## monolayer PtTe2 on NiAl(110)
ML-r²SCAN+rVV10 with HSE06 band edges results
remark: this method failed a lab check
electron barrier: 0.86 eV

## TlRb2CsF4 (P4/mmm), (110) surface plane
ML-r²SCAN+rVV10 results
ionization energy: 4.85 eV

## Sc8Li4I15 (C2/m)
ML-r²SCAN+rVV10 results
bulk modulus: 23.5 GPa

## Ti4PdIn5 (P4/mmm), (101) surface
ML-RPBE results
adsorption energy of O by RPBE: -1.98 eV

## V4CAs2P (P-3m1)
ML-r²SCAN results
formation energy: -0.69 eV per atom

## Rh3Re4Al5Nb3 (P6_3/mmc)
ML-r²SCAN, quasi-harmonic to first order results
mean linear thermal expansion at 300 K by r2SCAN: 6.4 10⁻⁶/K

## CuNbGe (Pnma)
ML-PBEsol+SOC results
phonon-limited resistivity at 300 K: 32.5 μΩ cm

## amorphous Ge11Sn11Si4Te74
ML-r²SCAN+rVV10 results
remark: a learned potential made the glass
density: 5.57 g/cm³

## BaNa3Bi3Pb2S9 (P21/m)
ML-r²SCAN+rVV10 results
hole mass: 0.78 m_e

## YSiI4 (C2/m)
ML-r²SCAN+rVV10 results
hole mass: 1.10 m_e

## yellow-phase PbRbI3
ML-r²SCAN+rVV10 results
electron effective mass: 0.58 electron masses

## SiC (Pnnm), (010) surface plane
ML-r²SCAN results
ionization energy: 5.73 eV

## amorphous Ge32S58Te10
ML-r²SCAN with HSE06's shift results
remark: a learned potential made the glass; this method failed a lab check
predicted Tauc gap: 1.75 eV

## ZnTiF6 (R-3), F diffusion via vacancies, ion charge: -1, path: the easiest
ML-r²SCAN+U on a learned potential's paths results
migration barrier: 0.57 eV

## W(110) deposited on rutile-structured ZnF2(100)
ML-r²SCAN+rVV10 results
remark: this method failed a lab check
work of separation: 1.57 J/m²

## Th6SiTe2S12 (Fddd)
ML-r²SCAN results
electron effective mass: 1.24 electron masses

## ScBa2NaSi2 (Ibam)
ML-r²SCAN+rVV10 results
formation energy: -0.48 eV per atom

## MgMnSi4O10 (P1)
ML-r²SCAN+U results
predicted band gap: 3.37 eV

## MgEr on AlGaN2(000-1)
ML-r²SCAN with HSE06 band edges results
remark: this method failed a lab check; 4f levels left out
electron barrier: 1.41 eV

## WV3Hf8La4C16 (Pnma)
ML-r²SCAN results
formation energy: -0.66 eV per atom

## RbTlFeCrMgO5(PO4) (C2/m)
ML-r²SCAN+U results
bulk modulus: 52 GPa

## InCoAu2 (Fm-3m), (110) surface plane
ML-GGA-PBEsol results
work function: 4.78 eV

## PbCaCl4 (C2/m)
ML-r²SCAN+rVV10 results
electron effective mass: 0.74 electron masses

## W2AgCdO8 (P-1)
ML-r²SCAN results
electron effective mass: 4.4 electron masses